These calculated values have been blurred a little, so none is exact.

With the approximate HSE06 functional, the metastable (+3/+2) CTL below the CBM for S on O's site in monoclinic HfO2 (P21/c) works out to about 5.43 eV.
Here the Wad (unrelaxed) for the Ti(0001)–1L-GeS interface (remark: the sheet didn't stay whole) is given by approximate r2SCAN+rVV10 as about 5.09 J/m².
Based on approximate HSE06, the metastable acceptor ionization energy (0/-1) for the Al-F pair (Al_{Si}–F_{O}) in low quartz (SiO2) is estimated at 7.0 eV.
Approximate HSE06 pairing energy (> 0 is attractive) for neutral defects for the Lu-Ti pair (Lu_{Hf}–Ti_{Hf}) in monoclinic HfO2 (P2_1/c, no. 14): about 0.67 eV.
Approximate HSE06 predicts the pairing energy (> 0 is attractive) for neutral defects for Mg on Hf's site next to interstitial Li in monoclinic HfO2 (P21/c) to be 4.6 eV.
For a substitutional B impurity (Ge or Si site) at the Si0.5Ge0.5-on-Si(111) interface (1.95×10¹⁴ per cm²) (remark: the alloy is an ordered stand-in), the dopant energy at the interface relative to that in bulk Si0.5Ge0.5 expected from approximate r2SCAN is 0.07 eV.
For the Ge-S pair (Ge_{Ga}–S_{O}) in monoclinic Ga2O3, approximate HSE06 gives the metastable (+4/+3) CTL below the CBM as 4.02 eV.
The table lists the approximate r2SCAN+rVV10 Wad (unrelaxed) for monolayer Bi2Te3 on Bi(0001) as 0.6 J/m².
For Mo3Rh on amorphous ZrO2 (remark: a learned potential made the glass), we find the approximate r2SCAN W_sep (unrelaxed) to be about 2.9 J/m².
